ML estimates for possibly hypothetical materials (not first-principles results).

| crystal | symmetry | case | theory | remark | result |
|---|---|---|---|---|---|
| GeSiS3 | P2_1/c | arsenic dopant on a sulfur site (As_S) | ML-r2SCAN+rVV10 with HSE06 band edges | further charges may be stable | (0/1-) charge transition level above the VBM 1.10 eV |
| (Ho,Ce)O_x-inserted amorphous SiO2/HfO2 (inserted cations: 75% Ho, 25% Ce) | - | - | ML-r2SCAN | a learned potential made the glass; this method failed a lab check; the HfO2 is largely crystalline | threshold voltage shift ΔV_th -0.411 V |
| amorphous As25Ge6Sb10Se51Te8 | - | - | ML-r2SCAN+D3 | a learned potential made the glass | formation energy E_f -0.07 eV atom⁻¹ |
| InxGa1−xAs (x = 0.625)/AlxGa1−xP (x = 0.25) interface, (001) orientation, at the in-plane lattice constant of AlP | - | - | ML-HSE06 + spin-orbit coupling | this method failed a lab check | conduction band offset of Al0.25Ga0.75P with respect to In0.625Ga0.375As 0.53 eV |
| β-(AlxGa1−x)2O3 (x = 0.125)/β-Al0.75In0.5Ga0.75O3 interface, (−201) orientation, at the in-plane lattice constant of β-AlGaO3 | - | - | an ML model of a dielectric-dependent hybrid + spin-orbit coupling | this method failed a lab check | valence band offset of β-Al0.25Ga1.75O3 with respect to β-Al0.75In0.5Ga0.75O3 -0.39 eV |
| Cr(110) on SiC(10−10) (4H structure) | - | - | ML-r2SCAN+rVV10 | this method failed a lab check | work of separation 3.77 J/m2 |
| Ca7SiSc8N16(201) surface | P4mm | - | ML-r2SCAN | - | E_surf 1.07 J/m2 |
| GaZn8Sc4Zr7 | Pmmn | - | ML-r2SCAN | - | bulk elastic modulus 97 GPa |
| GaAuBa2(301) surface | P2_1/m | - | ML-LDA | - | vacuum work function 2.62 eV |
| amorphous B0.81W0.19O1.785 | - | - | ML-r2SCAN with HSE06's shift | a learned potential made the glass; this method failed a lab check | predicted Tauc-plot optical bandgap 4.69 eV |
| amorphous Si34Hf28Nb24Y14 oxide | - | - | ML-r2SCAN+rVV10 | a learned potential made the glass | density 5.12 g/cc |
| La2O3 | Ia-3 | chlorine dopant on an oxygen site (Cl_O) | ML-r2SCAN with HSE06 band edges | further charges may be stable | (0/1-) charge transition level above the VBM 4.74 eV |
| F-43m InSb(111)A on F-43m AlP(100), fit 2 | - | - | ML-r2SCAN+rVV10 with HSE06 band edges | - | valence band offset of InSb with respect to AlP 1.39 eV |
| Al2SrB2O7 | Cmcm | neutral oxygen-site vacancy (V_O), O-rich | ML-r2SCAN+rVV10 | - | formation enthalpy 6.23 eV |
| SrP2(001) surface | P4_32_12 | - | ML-r2SCAN | - | IP 3.35 eV |
| Pt2Si3(10-10) contact to BaSnO3(100), coincidence cell 2 | - | - | ML-r2SCAN+rVV10 with HSE06 band edges | this method failed a lab check | electron injection barrier -0.33 eV |
| NdGa2(0001) contact to ZrSe3(001), coincidence cell 2 | - | - | ML-r2SCAN+rVV10 with HSE06 band edges | this method failed a lab check; 4f levels left out | electron injection barrier -0.09 eV |
| interface between MoB and ZnSe(110) | - | - | ML-r2SCAN | - | interface energy E_int 2.03 J/m2 |
| Al9Nb3Ti4(101) surface | P4/mmm | - | ML-r2SCAN | - | adsorption energy E_ads of H at the r2SCAN level -0.99 eV |
| ML GaTe in contact with Tl(0001) | - | - | ML-r2SCAN+rVV10 with HSE06 band edges | this method failed a lab check | electron injection barrier 0.34 eV |
| interface between CrB and CdZnTe2(001) | - | - | ML-r2SCAN with HSE06 band edges | this method failed a lab check | electron injection barrier 0.78 eV |
| F-43m CdS(100) on Fd-3m Si(111) | - | - | ML-r2SCAN+rVV10 with HSE06 band edges | - | valence band offset of CdS with respect to Si -1.17 eV |
| Pca21 ZrO2(100) on F-43m SiC(110) | - | - | ML-r2SCAN+rVV10 | this method failed a lab check | work of separation 2.95 J/m2 |
| BaSrFe2O4 | P4 | at 300 K | ML-r2SCAN+U | - | isotopically pure lattice thermal conductivity 3.00 W/(m·K) |
| Tl2Al3SrRbF16 | R-3m | - | ML-HSE06 | - | predicted energy band gap 4.72 eV |
| Hf2InTe2Se(101) surface | Imm2 | - | ML-r2SCAN | - | E_surf 0.39 J/m2 |
| Ru | Fm-3m | dilute Sc dopant | ML-r2SCAN | - | E_sol relative to the pure solute element -0.69 eV |
| K2Se2O7 | C2/c | - | ML-r2SCAN | - | electronic contribution to the dielectric constant 2.46 |
| ScPSe3S | P-1 | Se vacancy | ML-HSE06 | further charges may be stable | (1+/0) charge transition level above the VBM 0.54 eV |
| CrMnO4 | Cmcm | - | ML-r2SCAN+U and HSE06 | - | electronic contribution to the dielectric constant 5.10 |
| Pd3Ni12CoCr9Be5 | P-31m | - | ML-r2SCAN | - | predicted energy band gap 0.00 eV |
| Sr5As2OS | P4/mmm | - | ML-r2SCAN+rVV10 | - | formation enthalpy -1.98 eV atom⁻¹ |